All values below are estimates from a machine-learned model of what the named method would give, not calculations or measurements. Some random noise has been added.

Applied to the Pd(001)/Al2O3(11-20) (corundum structure) junction incorporating B at 12.6 atoms per nm² (remark: not checked against measurements), ML-r2SCAN gives the relaxed work of adhesion as about 0.60 J/m2.
For the work of separation (relaxed separated slabs minus the joined interface, per unit area, with the impurity on its preferred side) for a layer of Ta(110) on a substrate of TiO2-ended cubic perovskite-type SrTiO3(001) with Mg at 11.2 atoms per nm² sandwiched between them (remark: this method failed a lab check: a work of adhesion's change between two substrates), the ML-r2SCAN+rVV10 value is 1.73 J/m².
Going by ML-r2SCAN+rVV10, the relaxed interfacial work of separation for a layer of Cu(111) on a substrate of ZrO2-ended cubic perovskite-type BaZrO3(001) with 2/3 ML of C sandwiched between them (remark: this method failed a lab check: a work of adhesion's change between two substrates) should be 0.6 J/m2.
This section concerns Nb(110) on FeB-type HfSi(210) with 1.0e15 atoms/cm² of O trapped beneath the film (remark: this method has passed no lab check, and failed one on pairs that react), whose relaxed adhesion energy (work per area to split the interface, minimized over which surface keeps the impurity) in ML-r2SCAN+rVV10 is about 2.1 J/m².
With ML-r2SCAN, the interfacial work of separation for Bi(0001) bonded to polar orthorhombic hafnia-type HfO2(110) with 9.6 atoms/nm² of O in between (remark: not checked against measurements) is 0.8 J/m².
Based on ML-r2SCAN, the interfacial work of separation for W(110) in contact with RhSi(001) (FeSi structure) across an interface containing 0.25 ML of N (remark: not checked against measurements) is estimated at 2.7 J/m2.
Based on ML-r2SCAN+rVV10, the work of separation for Bi(0001) bonded to Ti2N(111) (anti-rutile structure) with 13.2 atoms/nm² of H in between (remark: this method has passed no lab check, and failed one on pairs that react) is estimated at 0.5 J/m².
For the impurity-modified work of separation of the Ir(001)/Fe2P-type Pd2Si(10-11) boundary decorated with an amount of C equivalent to 3/4 ML (remark: this method has passed no lab check, and failed one on pairs that react), ML-r2SCAN+rVV10 yields 2.4 J/m2.
With exchange and correlation described by ML-r2SCAN+rVV10, the interfacial work of separation (both surfaces relaxed, impurity retained by the one that binds it more strongly) for Co-ended CoSi(111) (FeSi structure) covered first with 11.1 S atoms per square nanometre and then with Mo(110) (remark: this method has passed no lab check, and failed one on pairs that react) is 1.3 J/m2.
Method: ML-r2SCAN+rVV10; property: relaxed separation work (lower of the values for leaving the impurity on the film or on the substrate); structure: Cu(001)/SnO(001) (litharge structure) with C at an areal density of 8.7 nm^-2 between film and substrate (remark: this method failed a lab check: a work of adhesion's change between two substrates); value: 0.5 J/m².
The ML-r2SCAN+rVV10 value of the relaxed adhesion energy (work per area to split the interface, minimized over which surface keeps the impurity) for an overlayer of Rh(111) on Ga2O3(100) (β-gallia structure) with a sheet density of 7.6e14 Cl atoms per cm² at the buried interface (remark: this method failed a lab check: a work of adhesion's change between two substrates) is about 0.4 J/m².
